According to ML-HSE, K2TlVCl6 [P-1] has an estimated band gap Eg of 2.71 eV. At the ML-r²SCAN level, amorphous Ti39Zr35W14La12 oxide (remark: a learned potential made the glass) shows a zero-frequency dielectric constant of 23.5. At the ML-r2SCAN with HSE06 band edges level, TaPd3 on silicon(100), with segregated As (remark: this method failed a lab check) shows an Ec − EF at the interface of 0.46 eV. At the ML-r²SCAN level, the (110) surface of LaAu [Pnma] shows a specific surface energy of 0.93 J/m². According to ML-HSE, Ba3Zn2Cd6Te2O17 [I23] has an ion-clamped dielectric constant of 3.96. According to ML-r2SCAN+rVV10, P63/mmc InSe(0001) on F-43m BAs(100) (remark: this method failed a lab check) has an interfacial work of separation of 0.29 J/m². According to ML-r2SCAN+rVV10 with HSE06 band edges, orthorhombic silver(III) oxide (010)/anti-K2NiF4-type Ca4Bi2O(001) has a barrier height for holes going from Ag2O3 to Ca4Bi2O of -1.66 eV. At the ML-r²SCAN level, Ti3Mn5P4 [Pm] shows a modulus of rigidity (G) of 99 GPa. According to ML-r2SCAN+rVV10 with HSE06 band edges, cubic silver bromide (110)/tetragonal Zr3GeO8(101) has a barrier height for holes going from AgBr to Zr3GeO8 of 2.00 eV. According to ML-r2SCAN+rVV10, a (130)-oriented surface of Rh3O2 [Cmcm] has a work function Φ of 4.93 eV. According to ML-r2SCAN+rVV10, the (110) surface of SrCaTh31Zn31 [P4mm] has a specific surface energy of 1.37 J/m². According to ML-r2SCAN+rVV10, ordered ReSe0.5S1.5 [Imm2] (remark: without LO-TO splitting) has a highest Γ-point phonon frequency of 469 cm⁻¹.